Estimated by a model fitted to DFT

| Crystal | Space group | System | Functional | Remark | Result |
|---|---|---|---|---|---|
| 2H-tungsten diselenide | - | missing W atom complexed with a vanadium interstitial defect | estimated HSE06 | shallow levels aren't counted | trap level E$_{t}$ − E$_{v}$ (0/1-) 0.41 eV |
| HfO2 | Pca21 | Te on O's site next to a vacancy of Hf | ML-estimated HSE06 | shallow levels aren't counted | trap level E$_{t}$ − E$_{v}$ (4+/2+) 1.56 eV |
| A-type lanthana | - | Be-for-La substitution complexed with a F-for-O substitution | surrogate HSE06 | shallow levels aren't counted | trap level E$_{t}$ − E$_{v}$ (1+/0) 0.99 eV |
| alpha-Al2O3 | R-3c | Ti on Al's site next to interstitial vanadium (V, which isn't a vacancy) | ML-estimated HSE06 | shallow levels aren't counted | trap level E$_{t}$ − E$_{v}$ (4+/3+) 1.78 eV |
| alpha-quartz silica | - | S-for-O substitution complexed with a C interstitial defect | ML-HSE06 | shallow levels aren't counted | trap level E$_{t}$ − E$_{v}$ (1+/0) 3.32 eV |
| diamond cubic silicon | - | substitutional Ag complexed with a monovacancy | ML-estimated HSE06 | shallow levels aren't counted | trap level E$_{t}$ − E$_{v}$ (1+/0) 0.14 eV |
| zinc-blende ZnSe | - | Ti-for-Zn substitution complexed with a H interstitial defect | surrogate HSE06 | shallow levels aren't counted | trap level E$_{t}$ − E$_{v}$ (2+/1+) 0.62 eV |
| 4H-silicon carbide | - | Cl-for-Si substitution complexed with an O interstitial defect | surrogate HSE06 | shallow levels aren't counted | trap level E$_{t}$ − E$_{v}$ (0/1-) 2.72 eV |